Calculated results with some random noise added

crystal & system & theory & remark & transition level above valence band (+5/+4) [eV] \\
\hline
monoclinic HfO2 & one N atom in place of a host O atom as a nearest neighbour of one Nb atom in place of a host Hf atom & approximate HSE06 & the host may rearrange around N_O–Nb_Hf(+4) & 1.22 \\